Estimates, from a fitted model

# ML-estimated formation enthalpy [eV/atom]
ditantalum silicide (Ta₂Si), -0.54
AgBi, 0.03
Ce3Zn11, -0.34
BiS0.21Se0.79I, -0.36
Ta₀.₀₂Ti₀.₉₈H₁.₅, -0.45
AuPt₇, 0.02
B₅Be₂LaO₁₁, -2.98
BeCsH₃, -0.27
F₄SnV, -2.65
Ce₅Sb₃ (P6₃/mcm, #193), -1.06
BeH₂S₂, -0.59
RbFe3Si2Ag4Se10, -0.48
Cl₁₅CuRbZr₃, -1.90
La₀.₆Ce₀.₄H₀.₉₂I₂, -1.52
Cs₃Li₂₀Te₁₃, -1.18
GdCoO3, -2.59
YNiI5, -1.00
GaTi2Co2, -0.48
O₇Sb₂Ti, -2.04
Al₄₀Sr₂₁, -0.28
AgCl₀.₈Br₀.₂ (Fm3̄m, #225), -0.62
Li4Zr2CoF14, -3.46
GaLa₂N₄Y, -1.42
Ca₂In₂O₅, -2.49